A fitted model's guesses for known or invented materials (not first-principles results)

litharge-type SnO(001) with an Os(0001) overlayer | ML-r²SCAN+rVV10 with HSE06 band edges | electron barrier height -0.11 eV
H-terminated diamond(110)/Ni<sub>3</sub>Ge interface | ML-r²SCAN | interface energy per unit area 0.78 J m-2
La<sub>3</sub>As<sub>2</sub>O<sub>7</sub>Cl (space group #136) | ML-r²SCAN | predicted electronic band gap 3.56 eV
a-Hf<sub>0.49</sub>C<sub>0.37</sub>N<sub>0.14</sub> (2.856 g/cc) | ML-r²SCAN+rVV10 (remark: a learned potential made the glass) | formation energy per atom -0.69 eV/atom
Ba2SrSn2O7 (space group I4/mmm) | ML-r²SCAN | effective hole mass 2.74 m0
Eu<sub>2</sub>Gd<sub>4</sub>In<sub>2</sub>SnGe<sub>6</sub> (space group #1) | ML-r²SCAN | predicted electronic band gap 0.00 eV
YScO3 (space group P63cm), N on O's site | ML-HSE (remark: further charges may be stable) | (0/-) CTL above the VBM 2.07 eV
CaCuSF (space group P4/nmm), F vacancy, in the growth that favours it most | ML-r²SCAN with HSE06 band edges (remark: further charges may be stable) | defect formation enthalpy with the Fermi energy at midgap 2.06 eV